Estimated by a model fitted to DFT

{"formula": "P63/mmc Mg(0001) on I4/m Ti5Se4(100)", "xc": "ML-r2SCAN+rVV10", "work of separation per unit area [J m⁻²]": 0.62}
{"formula": "hexagonal Ta2AlC(0001) deposited on cubic HfN(100)", "xc": "ML-r2SCAN+rVV10", "work of separation per unit area [J m⁻²]": 3.13}
{"formula": "cubic Au(100) deposited on cubic TiRu(100)", "xc": "ML-r2SCAN+rVV10", "work of separation per unit area [J m⁻²]": 4.09}
{"formula": "I-42m Cu2ZnGeSe4(001) on Cmc21 Ca3Ti2O7(100)", "xc": "ML-r2SCAN+rVV10", "work of separation per unit area [J m⁻²]": 0.93}
{"formula": "SiO2(101) (I-42d) deposited on rhombohedral TeO3(0001)", "xc": "ML-r2SCAN+rVV10", "work of separation per unit area [J m⁻²]": 3.17}
{"formula": "cubic Ni3Si(100) deposited on cubic NaCl(100)", "xc": "ML-r2SCAN+rVV10", "remark": "this method failed a lab check: work of separation", "work of separation per unit area [J m⁻²]": 0.65}
{"formula": "tetragonal NbPd3(001) deposited on hexagonal AcCl3(10-10)", "xc": "ML-r2SCAN+rVV10", "remark": "this method failed a lab check: work of separation", "work of separation per unit area [J m⁻²]": 0.71}
{"formula": "cubic ZrRu(110) deposited on cubic HoNiSb(110)", "xc": "ML-r2SCAN+rVV10", "remark": "this method failed a lab check: work of separation", "work of separation per unit area [J m⁻²]": 3.15}